According to ML-r2SCAN on a learned potential's paths, O vacancy diffusion in SrV2TeO8 in P1 (ion charge: -2, path: the easiest) has a diffusion barrier of 0.6 eV. According to ML-r2SCAN on a learned potential's paths, Cs vacancy diffusion in CsScGaBiO6 in Pma2 (ion charge: 2, path: the easiest) has a diffusion barrier of 1.1 eV. At the ML-r2SCAN on a learned potential's paths level, B migration by the vacancy mechanism in Nb2Ru5GaB2 in P4/mbm (path: the easiest) shows a diffusion barrier of 3.3 eV. According to ML-HSE06 on a learned potential's paths, In vacancy diffusion in InHgSI in Pmma (ion charge: 1, path: the easiest) has a diffusion barrier of 0.8 eV. According to ML-r2SCAN on a learned potential's paths, Nb migration by the vacancy mechanism in ZrNb2 in P4/nmm (path: the easiest) has a diffusion barrier of 0.5 eV. According to ML-r2SCAN on a learned potential's paths, Ni vacancy diffusion in MnNi7 intermetallic in Fm-3m (path: the easiest) has a diffusion barrier of 1.2 eV. According to ML-r2SCAN on a learned potential's paths, interstitial Y (Y_i) diffusion in Y5SnBi4 intermetallic in I4/m (path: the easiest) has a diffusion barrier of 0.8 eV. At the ML-r2SCAN on a learned potential's paths level, interstitial C (C_i) diffusion in indium carbide (InC2) in P-3m1 (path: the easiest) shows a diffusion barrier of 0.8 eV. According to ML-HSE06 on a learned potential's paths, La vacancy diffusion in La2O2Te in R-3m (ion charge: 3, path: the easiest) has a diffusion barrier of 2.2 eV. At the ML-HSE06 on a learned potential's paths level, Ba migration by the vacancy mechanism in Ba2MgMoO6 in Fm-3m (charge: 2, path: the easiest) shows a diffusion barrier of 4.1 eV. According to ML-r2SCAN on a learned potential's paths, interstitial Rh (Rh_i) diffusion in MgZr2SnRh3 intermetallic in R-3m (path: the easiest) has a diffusion barrier of 0.6 eV. At the ML-r2SCAN on a learned potential's paths level, interstitial Sn (Sn_i) diffusion in YMgSn intermetallic in P-62m (path: the easiest) shows a diffusion barrier of 0.7 eV.